Neural-network predictions for materials that may not exist.

Task: estimate the ML-r2SCAN+rVV10 with HSE06 band edges result for P21/c SrNb2O6(010) on P4/nmm Ba2OTe(001).
Answer: VBM of SrNb2O6 relative to Ba2OTe -2.9 eV

Task: estimate the ML-r2SCAN+rVV10 with HSE06 band edges result for a sulfur-on-bismuth antisite in Y3BiS6 (space group Cmc21) (in the growth regime where the defect forms most readily) (remark: further charges may be stable).
Answer: defect formation energy at mid-gap 1.1 eV

Task: estimate the ML-PBEsol result for RuBe2Zn4 (space group Cmmm).
Answer: K_0 130 GPa

Q: What does ML-r2SCAN+rVV10 give for the (0001) surface of In6GeTe4As5 (space group P31m)?
A: The surface energy σ is 0.2 J m-2.

Q: What does ML-r2SCAN give for Ca3RuZn (space group P-1)?
A: The estimated VBM–CBM gap is 0.0 eV.

Task: estimate the ML-r2SCAN result for Sr and Cu on each other's sites in Sr2Cu3InGe4 (space group P-4m2) (charge: 0).
Answer: total energy change on exchanging the positions of two nearby atoms 3.0 eV

Q: What does ML-r2SCAN+rVV10 with HSE06 band edges give for tetragonal Ca4As2O (001) covered by cubic CeO2 (111)?
A: The VBM of CeO2 relative to Ca4As2O is -2.7 eV.

Q: What does ML-r2SCAN give for a dilute Ge solute in Sc (space group P6/mmm)?
A: The enthalpy of dissolution of the solute from its elemental form is -1.6 eV.

Task: estimate the ML-r2SCAN+rVV10 with HSE06 band edges result for 2H-AgAlO2 (10-10) covered by cubic SrS (100).
Answer: VBM of SrS relative to AgAlO2 1.2 eV

Task: estimate the ML-r2SCAN with HSE06's shift result for amorphous Hf25Se55As20 (remark: a learned potential made the glass; this method failed a lab check).
Answer: estimated optical band gap E_g from the Tauc plot 1.9 eV

Task: estimate the ML-r2SCAN+rVV10 result for Ir (001) bonded to matlockite-type LaOBr (001) (remark: this method failed a lab check).
Answer: ideal work of separation (W_sep) 0.7 J m-2

Task: estimate the ML-r2SCAN+rVV10 with HSE06 band edges result for tetragonal CuGaS2 (110) covered by cubic SrF2 (110).
Answer: VBM of SrF2 relative to CuGaS2 -4.7 eV